crystal  theory  remark  Vth change [V]
a-SiO2/a-HfO2 heterostructure with a ternary oxide interlayer of 75 cation% In and 25 cation% P  ML-r²SCAN  a learned potential made the glass; this method failed a lab check; the HfO2 is largely crystalline  -0.19